Source of all values: a machine-learned model estimating the named method's output, not calculations or measurements. Some random noise has been added.

The ML-estimated HSE06 functional places the overall cluster binding energy (all species neutral, positive when more stable than the fully separated parts) for a dopant-vacancy complex of composition Al3BV in silicon at about 4.1 eV.
ML-estimated HSE06 | germanium containing the Al_i defect and Cu at a site normally held by Ge as nearest neighbours | pair binding energy (neutral charge states, negative if unbound) | 2.3 eV
With the ML-estimated HSE06 functional, the binding energy (drop in energy from two distant neutral defects to one neutral pair) for a pair of adjacent defects in SiGe (F-43m) comprising an extra Ag atom between lattice sites and one Zn atom in an interstitial position works out to about 0.48 eV.
Note that the ML-estimated HSE06 binding energy for the nearest-neighbour pair of a single Sr atom replacing Si and Sr substituting for Si in SiGe (F-43m) (remark: all defects neutral) is 0.6 eV.
Using ML-estimated HSE06, we find that the pairwise binding energy for SiGe (F-43m) containing one Sn atom in place of a host Ge atom and H occupying one Si site as nearest neighbours (remark: all defects neutral) is about 0.7 eV.
Based on ML-estimated HSE06, the total binding energy (fully separated minus clustered, neutral charge states throughout) for the CAl3V complex in germanium is estimated at about 1.2 eV.
The short answer is that the ML-estimated HSE06 defect binding energy (pair and separate parts all uncharged, positive means bound) for Y occupying one Ge site adjacent to an extra Ta atom between lattice sites in SiGe is 2.2 eV.
Estimated binding energy (neutral pair relative to its separate neutral parts, positive if bound) for a single Pt atom replacing Ge and the Ru-on-Si substitution side by side in SiGe (ML-estimated HSE06): about 0.32 eV.
For a system consisting of the defect in Ge made by adding the Ru_i defect to a vacancy whose nearest neighbours include four Sn, the ML-estimated HSE06 trap binding energy (last interstitial only, all species neutral, positive if trapped) is about 2.2 eV.
